Surrogate-model predictions

## rhombohedral Ti₅Al₂C₃(0001)/trigonal SrSb₂O₆(101̄2) interface
ML-r2SCAN+rVV10 results
remark: this method failed a lab check: work of separation
work of separation: 4.6 J/m²

## hexagonal Nb₂GaC(0001)/rock-salt PaAs(100) interface
ML-r2SCAN+rVV10 results
work of separation: 3.35 J/m²

## tetragonal AgAlSe₂(101)/cubic GeTe(110) interface
ML-r2SCAN+rVV10 results
work of separation: 0.43 J/m²

## fcc Al(110)/monoclinic Pt₃Si(101̄) interface
ML-r2SCAN+rVV10 results
work of separation: 3.61 J/m²

## fcc Rh(100)/hexagonal MoC(112̄0) interface
ML-r2SCAN+rVV10 results
work of separation: 4.92 J/m²

## Sr(001) coating on C40-structured TaSi₂(101̄1)
ML-r2SCAN+rVV10 results
remark: this method has passed no lab check, and failed one on pairs that react
work of separation: 1.89 J/m²

## orthorhombic IrSi(101)/cubic Xe(111) interface
ML-r2SCAN+rVV10 results
remark: this method failed a lab check: work of separation
work of separation: 0.26 J/m²

## Al(111) on NiSi2(110) (fluorite structure)
ML-r2SCAN+rVV10 results
remark: this method has passed no lab check, and failed one on pairs that react
work of separation: 2.02 J/m²